Machine-learning estimates, not calculations

compound	space group	system	method	remark	result
4H-SiC	-	Au–Si defect pair (Au_C–Si_C)	estimated HSE06	shallow levels aren't counted	(-/2-) level relative to the valence band maximum 2.7 eV
monoclinic HfO₂	P2₁/c, No. 14	In–Nb defect pair (In_Hf–Nb_Hf)	ML-estimated HSE06	-	E_bind for In_Hf⁻ + Nb_Hf⁻ → (In_Hf–Nb_Hf)²⁻ (positive if bound) -0.16 eV